Compound & Symmetry & System & Theory & Remark & Result \\
\hline
SrV$_2$O$_6$ (001) with a LiI (100) overlayer & - & - & ML-r²SCAN+rVV10 with HSE06 band edges & - & valence offset (film less substrate) 2.45 eV \\
CePdScSe$_3$ & #11 & - & ML-HSE & - & estimated band gap 0.00 eV \\
In$_{0.5625}$Ga$_{0.4375}$Sb$_{0.8125}$P$_{0.1875}$/GaP$_{0.6875}$As$_{0.3125}$ heterostructure, coherently strained to (001)-oriented GaAs & - & - & ML-HSE06 with spin–orbit coupling & this method failed a lab check & electron barrier from the first layer into the second 0.33 eV \\
Ge$_5$Ir$_6$K$_3$Si & #44 & - & ML-r²SCAN & - & bulk modulus 57 GPa \\
crystalline TiWC2 on amorphous HfO2 & - & - & ML-r²SCAN & a learned potential made the glass; this method failed a lab check & effective work function 4.21 eV \\
Sr0.5Ca0.5Zr0.75Hf0.25O3/NaNbO3 on AgNbO3(001) & - & - & an ML model of a dielectric-dependent hybrid with spin–orbit coupling & this method failed a lab check & electron barrier from the first layer into the second -2.38 eV \\
amorphous Si–Al–Sr–O–N (19.5 at.% Si, 13 at.% Al, 5.7 at.% Sr, 56.8 at.% O and 4.9 at.% N) & - & - & ML-r²SCAN & a learned potential made the glass & estimated gap with tail states 3.86 eV \\
Ru & #194 & zirconium dissolved at low concentration & ML-r²SCAN & - & heat of solution from its element -0.27 eV \\